ML-r²SCAN gives orthorhombic HfZr₂O₆ (space group Pbca, #61) an electron effective mass m* of 2.35 m0.
ML-r2SCAN+rVV10 gives cubic NaBiSe₂ (space group Fd-3m, #227) a bulk modulus B0 of 42.9 GPa.
ML-r²SCAN gives Mn3VS4 (space group Cmmm) a hole eff. mass of 1.39 m0.
ML-r²SCAN gives a dilute Sb solute in β-Hf an enthalpy of solution from the pure element of -1.01 eV.
ML-HSE06 + SOC gives the In₀.₃₇₅Ga₀.₆₂₅As₀.₈₇₅Sb₀.₁₂₅–Al₀.₃₁₂₅In₀.₆₈₇₅As heterointerface grown on GaAs(001) (remark: this method failed a lab check) a valence band lineup (In₀.₃₇₅Ga₀.₆₂₅As₀.₈₇₅Sb₀.₁₂₅ measured from In₀.₆₈₇₅Al₀.₃₁₂₅As) of 0.29 eV.
ML-r²SCAN predicts that a-ZnO–Al₂O₃–P₂O₅ (75.8 mol% ZnO, 15.5 mol% Al₂O₃, 8.7 mol% P₂O₅) (remark: a learned potential made the glass) has a low-frequency dielectric constant of 9.8.
ML-DD-RSH-CAM predicts that Ag vacancy in Y4AgBiS8 (space group R3m) (remark: further charges may be stable) has a (0/−) level relative to the valence band maximum of 0.26 eV.
ML-r2SCAN+rVV10 predicts that a-Y₂O₃–K₂O–WO₃ (47.1 mol% Y₂O₃, 21 mol% K₂O, 31.9 mol% WO₃) (remark: a learned potential made the glass) has a density ρ of 5.16 g/cm^3.
ML-HSE06 + SOC gives the Ge₀.₂₅Si₀.₇₅–Ge₀.₀₆₂₅Si₀.₉₃₇₅ heterointerface grown on Ge(001) (remark: this method failed a lab check) a valence band lineup (Si₀.₇₅Ge₀.₂₅ measured from Si₀.₉₃₇₅Ge₀.₀₆₂₅) of 0.08 eV.
ML-r2SCAN on a learned potential's paths gives Geᵢ migration in cubic YGe (space group P2₁3, #198) (path: the easiest) a migration barrier of 0.33 eV.
ML-r²SCAN gives FePt4Pd (space group C2/m) a bulk modulus B0 of 236 GPa.
ML-DD-RSH-CAM gives a N-on-O substitution in tetragonal KTiBO₄ (space group I-4, #82) (remark: further charges may be stable) a (0/−) level relative to the valence band maximum of 4.61 eV.
ML-r²SCAN predicts that a dilute Sn solute in Ta (space group Im-3m) has an enthalpy of solution from the pure element of -0.36 eV.
ML-r2SCAN+rVV10 predicts that trigonal Sc₂SnI₂ (0001) (space group P-3m1, #164) has a γ_surf of 0.13 J m-2.
ML-r²SCAN predicts that cubic TiCu₄Cd (space group F-43m, #216) has a bulk modulus B0 of 145 GPa.
ML-r²SCAN gives tetragonal LaRu₂Sn₂ (space group I4/mmm, #139) an intrinsic resistivity at 300 K of 27.3 μΩ cm.